Properties predicted by machine learning:

formula & functional & result \\
\hline
ZnO(0001)A deposited on SrTiO₃(110) & ML-r2SCAN+rVV10 with HSE06 band edges & valence band offset (ZnO relative to SrTiO₃) 0.20 eV \\
interface between Au(111) and LaGaO₃(120) & ML-r2SCAN+rVV10 with HSE06 band edges & electron Schottky barrier 2.99 eV \\